Machine-learning estimates for materials that may not exist:

Compound & Space group & Case & Method & Remark & Result \\
\hline
a-TiSiON (23.7 at.% Ti, 14.5 at.% Si, 32.1 at.% O and 29.6 at.% N) & - & - & ML-r2SCAN+rVV10 & a learned potential made the glass & ΔE$_f$ -2.24 eV atom⁻¹ \\
NiTcO$_2$F$_2$ & P2/c, monoclinic & - & ML-r2SCAN+U and HSE06 & - & high-frequency dielectric constant ε$_∞$ 4.28 \\
Sc$_4$AlNTe$_2$ & P2/m, monoclinic & - & ML-HSE06 & - & predicted band gap 0.00 eV \\
Tl$_3$UNp$_2$Te$_6$ & C2/m, monoclinic & - & ML-r2SCAN & - & shear modulus 17.2 GPa \\
RbPrSe$_2$ & R$\bar{3}$m, rhombohedral & - & ML-r2SCAN+rVV10 & - & m$_e$* 0.53 m_e \\
Y$_4$Sc$_2$Ti$_3$Ag$_9$Sb$_{12}$ & P$\bar{4}$m2, tetragonal & - & ML-r2SCAN & - & E$_f$ -0.56 eV atom⁻¹ \\
SrGeAs$_2$ & I$\bar{4}$2d, tetragonal & - & ML-r2SCAN+rVV10 & - & E$_f$ -0.66 eV atom⁻¹ \\
cubic UMg₂Rb₃Se₆S₂ & P-43m & - & ML-r2SCAN+rVV10 & - & effective mass of a hole (m*$_h$) 2.40 m_e \\
NiS(10$\bar{1}$1) on top of SrSnO$_3$(010) & - & - & ML-r2SCAN+rVV10 with HSE06 band edges & this method failed a lab check & n-type Schottky barrier height 1.24 eV \\
In$_8$Si$_2$TeSe$_{15}$S$_{36}$ & P2$_1$/c, monoclinic & - & ML-r2SCAN & - & electronic part of the relative permittivity at the r²SCAN level 6.20 \\
MgAl$_8$ZnSb$_4$O$_{24}$ & P$\bar{1}$, triclinic & - & ML-r2SCAN & - & α$_V$/3 at 300 K 5.2 10⁻⁶/K \\
a-SiBAlON (29 at.% Si, 6.8 at.% B, 4 at.% Al, 32.5 at.% O and 27.7 at.% N) & - & - & ML-r2SCAN with HSE06's shift & a learned potential made the glass; this method failed a lab check & predicted optical band gap E$_g$ from the Tauc plot 5.20 eV \\
V5SnB2 & R-3 & - & ML-r2SCAN & - & plasma frequency ω$_p$ 2.38 eV \\
Mg8CoAl15O32 & R-3m & temperature: 300 & ML-r2SCAN & - & κ$_L$ (avg., isotopically pure, 300 K, r2SCAN-BTE) 31.8 W/mK \\
film of Hf(0001) on rhombohedral trifluoride-structured AlF$_3$(01$\bar{1}$2) & - & - & ML-r2SCAN+rVV10 with HSE06 band edges & - & n-type Schottky barrier height 2.77 eV \\
amorphous bismuth tantalum oxide (Bi$_{0.67}$Ta$_{0.33}$O$_{1.83}$) & - & - & ML-r2SCAN+rVV10 & a learned potential made the glass & modulus of elasticity in tension 58 GPa \\
HfSc$_2$P$_2$ & Immm, orthorhombic & (010) facet & ML-r2SCAN & - & E$_{surf}$ 1.26 J/m^2 \\
Sc2TeS2 & Immm & interstitial H, in the growth that favours it most & ML-r2SCAN+rVV10 with HSE06 band edges & further charges may be stable & formation energy ΔE$_f$ with the Fermi level at the center of the bandgap 1.25 eV \\
NiSb/GaN(10$\bar{1}$0) contact & - & - & ML-r2SCAN with HSE06 band edges & this method failed a lab check & n-type Schottky barrier height 1.17 eV \\
amorphous tantalum sodium oxide (Ta$_{0.7}$Na$_{0.3}$O$_{1.9}$) & - & - & ML-r2SCAN+rVV10 & a learned potential made the glass & mass density ρ$_m$ 6.73 g/cm^3 \\
Rh$_2$VGa & I4/mmm, tetragonal & neutral point defect $\mathrm{Vac_{Rh}}$, Rh-rich growth conditions & ML-r2SCAN & - & energy of formation 2.19 eV \\
Co-As-B amorphous alloy (15 at.% As and 6 at.% B, balance Co) & - & - & ML-r2SCAN & a learned potential made the glass; the modulus is about 15% above a fully relaxed glass's & modulus of elasticity in tension 134 GPa \\
UNI & P4/nmm, tetragonal & - & ML-r2SCAN+rVV10 & - & bulk modulus K 40.7 GPa \\
Mg$_3$V$_2$Cr$_2$O$_{10}$ & P$\bar{1}$, triclinic & for T = 300 K & ML-r2SCAN+U & - & κ$_L$ (isotopically pure) 14.1 W/mK \\